Surrogate-model predictions

1. TbZn (110)/K2O (111) interface: ML-estimated r2SCAN+rVV10 (remark: this method failed a lab check: work of separation) work of separation 0.9 J/m²
2. CoSn (20-21)/Ir (110) interface: ML-estimated r2SCAN+rVV10 work of separation 3.9 J/m²
3. Cmce CoGe2(110) on Cmcm Sr3Sn2O7(100): ML-estimated r2SCAN+rVV10 (remark: this method failed a lab check: work of separation) work of separation 1.4 J/m²
4. PtCoO2 (01-12)/TbZn (100) interface: ML-estimated r2SCAN+rVV10 work of separation 4 J/m²
5. LuPd (100)/Al (110) interface: ML-estimated r2SCAN+rVV10 work of separation 2.9 J/m²
6. Nb2GaC (0001)/SrSn (001) interface: ML-estimated r2SCAN+rVV10 work of separation 2.1 J/m²
7. Cu (001)/ζ-Fe2N-structured V2C (110) interface: ML-estimated r2SCAN+rVV10 (remark: this method has passed no lab check, and failed one on pairs that react) work of separation 3.5 J/m²
8. Mo2GaC (0001)/Tc (0001) interface: ML-estimated r2SCAN+rVV10 work of separation 5.5 J/m²
9. Pa-3 ZnSe2(100) on P42/ncm AuBr(001): ML-estimated r2SCAN+rVV10 work of separation 0.2 J/m²
10. ZrNi3 (10-10)/Gd2BiO2 (001) interface: ML-estimated r2SCAN+rVV10 work of separation 2.8 J/m²
11. Pt (100)/ZrGe (010) interface: ML-estimated r2SCAN+rVV10 work of separation 4.6 J/m²
12. TiIr3 (110)/AlF3 (10-14) interface: ML-estimated r2SCAN+rVV10 (remark: this method failed a lab check: work of separation) work of separation 0.8 J/m²